Machine-learning estimates, not calculations

Formula & Functional & Remark & Result \\
\hline
MoO₂(001) [P4₂/mnm] deposited on SiO₂(100) [I-42d] & ML-estimated r²SCAN+rVV10 & this method failed a lab check: work of separation & work of separation (WoS) 1.56 J/m2 \\
Ni(111) [Fm-3m] deposited on Hf₂Ge(112) [I4/mcm] & ML-estimated r²SCAN+rVV10 & - & work of separation (WoS) 3.89 J/m2 \\
YSi₂(10-10) [P6/mmm] deposited on ZnSb₂O₆(100) [P4₂/mnm] & ML-estimated r²SCAN+rVV10 & this method failed a lab check: work of separation & work of separation (WoS) 2.67 J/m2 \\
DyH₂(111) [Fm-3m] deposited on CoGa₃(100) [P4₂/mnm] & ML-estimated r²SCAN+rVV10 & - & work of separation (WoS) 1.83 J/m2 \\
R-3 BaSnF6(01-12) on Fm-3m ZrO2(110) & ML-estimated r²SCAN+rVV10 & - & work of separation (WoS) 1.65 J/m2 \\
WSi₂(101) [I4/mmm] deposited on ZnGa₂O₄(100) [Fd-3m] & ML-estimated r²SCAN+rVV10 & this method failed a lab check: work of separation & work of separation (WoS) 2.41 J/m2 \\
Pm-3m NdHg(111) on Fm-3m ScSe(100) & ML-estimated r²SCAN+rVV10 & - & work of separation (WoS) 1.16 J/m2 \\
HfS₃(001) [P2₁/m] deposited on CaPtO₃(110) [Cmcm] & ML-estimated r²SCAN+rVV10 & - & work of separation (WoS) 0.56 J/m2 \\
CuRhO₂(10-14) [R-3m] deposited on NaF(100) [Fm-3m] & ML-estimated r²SCAN+rVV10 & - & work of separation (WoS) 0.33 J/m2 \\
V₃B₂(100) [P4/mbm] deposited on Cr(110) [Im-3m] & ML-estimated r²SCAN+rVV10 & - & work of separation (WoS) 5.09 J/m2 \\
PdGa(100) [P2₁3] deposited on Ta₂C(10-10) [P-3m1] & ML-estimated r²SCAN+rVV10 & - & work of separation (WoS) 4.28 J/m2 \\
TaC(100) [Fm-3m] deposited on LaGa₂(0001) [P6/mmm] & ML-estimated r²SCAN+rVV10 & - & work of separation (WoS) 1.98 J/m2 \\
Zr₅Al₃C(0001) [P6₃/mcm] deposited on Li₂Se(111) [Fm-3m] & ML-estimated r²SCAN+rVV10 & this method failed a lab check: work of separation & work of separation (WoS) 1.08 J/m2 \\
Pm-3m HfIr3(110) on P-3m1 SrMg2As2(0001) & ML-estimated r²SCAN+rVV10 & this method failed a lab check: work of separation & work of separation (WoS) 2.99 J/m2 \\
Fm-3m MnO(100) on I4/mcm SrS2(001) & ML-estimated r²SCAN+rVV10 & - & work of separation (WoS) 0.71 J/m2 \\
TaB(010) [Cmcm] deposited on CuAlS₂(110) [I-42d] & ML-estimated r²SCAN+rVV10 & this method failed a lab check: work of separation & work of separation (WoS) 2.47 J/m2 \\
WC(11-20) [P-6m2] deposited on Hf₂Te(001) [C2/m] & ML-estimated r²SCAN+rVV10 & - & work of separation (WoS) 2.37 J/m2 \\
MoO₂(100) [P4₂/mnm] deposited on Zr(0001) [P6₃/mmc] & ML-estimated r²SCAN+rVV10 & - & work of separation (WoS) 3.96 J/m2 \\
ZrNi₃(10-11) [P6₃/mmc] deposited on Cu₃Al(001) [Pmmn] & ML-estimated r²SCAN+rVV10 & - & work of separation (WoS) 4.06 J/m2 \\
TmIn₃(111) [Pm-3m] deposited on Ni(111) [Fm-3m] & ML-estimated r²SCAN+rVV10 & - & work of separation (WoS) 3.06 J/m2 \\
TiAl(101) bonded to CaMoO₄(001) (scheelite structure) & ML-estimated r²SCAN+rVV10 & this method failed a lab check: a work of adhesion's change between two substrates & interfacial cleavage energy 2.02 J/m2 \\
Ag₂F(01-11) [P-3m1] deposited on TiN(100) [Fm-3m] & ML-estimated r²SCAN+rVV10 & - & work of separation (WoS) 1.95 J/m2 \\
R-3 Mo3Te4(10-11) on Pna21 ZnSiN2(010) & ML-estimated r²SCAN+rVV10 & this method failed a lab check: work of separation & work of separation (WoS) 0.96 J/m2 \\
I41/amd Mg2NF(101) on Pbcm TlF(001) & ML-estimated r²SCAN+rVV10 & - & work of separation (WoS) 0.73 J/m2 \\
Hf(0001) [P6₃/mmc] deposited on RhTe(10-11) [P6₃/mmc] & ML-estimated r²SCAN+rVV10 & - & work of separation (WoS) 3.73 J/m2 \\
Nb₃Sn(110) [Pm-3n] deposited on AgInTe₂(110) [I-42d] & ML-estimated r²SCAN+rVV10 & this method failed a lab check: work of separation & work of separation (WoS) 2.43 J/m2 \\
P63/mcm Zr5Si3(0001) on P63/mmc Nd(0001) & ML-estimated r²SCAN+rVV10 & - & work of separation (WoS) 2.56 J/m2 \\
Pm-3m Sc3InN(100) on P21/m HfTe3(001) & ML-estimated r²SCAN+rVV10 & - & work of separation (WoS) 1.81 J/m2 \\
TiGe₂(010) [Fddd] deposited on InS(010) [Pnnm] & ML-estimated r²SCAN+rVV10 & this method failed a lab check: work of separation & work of separation (WoS) 1.41 J/m2 \\
Ag(111) [Fm-3m] deposited on Cu₃Ge(100) [Pmmn] & ML-estimated r²SCAN+rVV10 & - & work of separation (WoS) 2.15 J/m2 \\
Tl(0001) on NbN(110) (rock salt structure) & ML-estimated r²SCAN+rVV10 & this method has passed no lab check, and failed one on pairs that react & interfacial cleavage energy 1.68 J/m2 \\
Pnma SrRuO3(010) on Pm-3m NdCd(110) & ML-estimated r²SCAN+rVV10 & - & work of separation (WoS) 3.95 J/m2 \\